# Estimates from a network trained on simulations (not simulated directly)

When Ta₆RhZn (Pmm2) is calculated with ML-r²SCAN, the bulk modulus B is 220 GPa.

We ran ML-r²SCAN on W₂MoReC₄ (Amm2) and found that its bulk modulus B is 329 GPa.

When CuIn₃Si₂ (Cmcm) is calculated with ML-r²SCAN, the bulk modulus B is 59 GPa.

We ran ML-r²SCAN+rVV10 on Ba₂HfTe₂S₂ (I4/mmm) and found that its bulk modulus B is 48 GPa.

When Hf2H2N8O3Pb (C2/c) is calculated with ML-r²SCAN+rVV10, the bulk modulus B is 62 GPa.

When AsZrCoIr (F4̄3m) is calculated with ML-r²SCAN, the bulk modulus B is 184 GPa.

When Al2In3FeO9 (P1) is calculated with ML-r²SCAN+U, the bulk modulus B is 189 GPa.

We ran ML-r²SCAN on Na₃TaO₄ (C2/m) and found that its bulk modulus B is 79 GPa.

When SrYReSn2 (P4/nmm) is calculated with ML-r²SCAN, the bulk modulus B is 63 GPa.

When Ho2V2C3 (C2/m) is calculated with ML-r²SCAN, the bulk modulus B is 156 GPa.

When BaInO₃ (Pnma) is calculated with ML-r²SCAN+U, the bulk modulus B is 111 GPa.

When Mg(VF₆)₂ (P4̄m2) is calculated with ML-r²SCAN+rVV10, the bulk modulus B is 20 GPa.

We ran ML-r²SCAN on LaYAu₄ (R3m) and found that its bulk modulus B is 93 GPa.

When RbCo(SO₄)₂ (P1̄) is calculated with ML-r²SCAN+U, the bulk modulus B is 25 GPa.

When Ba9Sc2Zn4Ag3Ir3 (P4/mmm) is calculated with ML-r²SCAN, the bulk modulus B is 28 GPa.

When Ca₄AlSn₃ (Pmm2) is calculated with ML-r²SCAN, the bulk modulus B is 40 GPa.